Output of a DFT surrogate (not simulated directly).

Q: What does ML-r2SCAN+rVV10 give for V(Cd)⁰ in Cd3Te2S (Imm2) (Cd-rich chemical potentials)?
A: The formation energy is 2.88 eV.

Q: What does ML-r2SCAN with HSE06 band edges give for AlN(10-10) covered by FeSn (remark: this method failed a lab check)?
A: The electron barrier is 2.68 eV.

Q: What does ML-r2SCAN+rVV10 give for C2H10F10N2Os2 (C2/c)?
A: The mean electron effective mass is 24.9 electron masses.

Task: estimate the ML-r2SCAN+rVV10 result for Sr2RaTe3 (P-3m1).
Answer: hole mass 0.69 m_e

Task: estimate the ML-r2SCAN result for InRh3Y2 (P-3m1).
Answer: formation energy -0.85 eV per atom

Task: estimate the ML-r2SCAN result for CdS(0001) covered by Ta2B.
Answer: interface energy 0.62 J/m²

Q: What does ML-r2SCAN give for amorphous silicon strontium oxynitride (Sr/(Si+Sr) = 0.19, N/(N+O) = 0.4) (remark: a learned potential made the glass)?
A: The estimated gap with tail states is 3.35 eV.

Task: estimate the ML-r2SCAN result for Y2PO (Pmmn).
Answer: plasma frequency 2.64 eV